Rough figures, taken from calculations and perturbed at random

| Crystal | Symmetry | Case | Method | Remark | Kinetic barrier to long-range diffusion (along [0 0 1]) [eV] |
|---|---|---|---|---|---|
| HfO2 | P21/c | yttrium migration by the vacancy mechanism, monoclinic, on Hf's site, paired with a vacancy of Hf, charge -5 | approximate r2SCAN | The guest and the vacancy have formal charges of one sign, so they may repel, and be kept together only by the definition | 2.71 |